Estimated by a model fitted to DFT

Q: What does surrogate HSE06 give for carbon on the hafnium site paired with tungsten on the hafnium site in monoclinic HfO2 [P21/c]?
A: The pair binding energy at total charge -5 is 0.18 eV.